Estimated by a model fitted to DFT

At the ML-estimated r2SCAN+rVV10 level, P63/mmc ZrNi3(10-10) on P-6m2 WN(10-10) shows a work of separation of 2.89 J/m².